{"compound": "Sr₂Pt₃Ga₅", "space_group": "Ibam", "method": "ML-r²SCAN", "absorption of a small sphere in water (400 to 700 nm) [μm²/μm³]": 23.3}
{"compound": "La₁₅Zn₂Ga₄Ir₃", "space_group": "P4/mmm", "method": "ML-r²SCAN", "absorption of a small sphere in water (400 to 700 nm) [μm²/μm³]": 19.0}
{"compound": "MgSc₆Te₁₈Pd₃Rh₁₁", "space_group": "P6̄2m", "method": "ML-r²SCAN", "absorption of a small sphere in water (400 to 700 nm) [μm²/μm³]": 13.2}
{"compound": "ScZrCuGa", "space_group": "P-3m1", "method": "ML-r²SCAN", "absorption of a small sphere in water (400 to 700 nm) [μm²/μm³]": 15.4}
{"compound": "Sc₅ZrIr₆", "space_group": "Immm", "method": "ML-r²SCAN", "absorption of a small sphere in water (400 to 700 nm) [μm²/μm³]": 19.0}
{"compound": "In₃CuGe₆Pd₂₁Ru₇", "space_group": "I4/mmm", "method": "ML-r²SCAN", "absorption of a small sphere in water (400 to 700 nm) [μm²/μm³]": 15.0}
{"compound": "Pd₃AuAl₄", "space_group": "R3", "method": "ML-r²SCAN", "absorption of a small sphere in water (400 to 700 nm) [μm²/μm³]": 13.7}
{"compound": "BaLaPd₂Rh₂", "space_group": "P3̄m1", "method": "ML-r²SCAN", "absorption of a small sphere in water (400 to 700 nm) [μm²/μm³]": 13.5}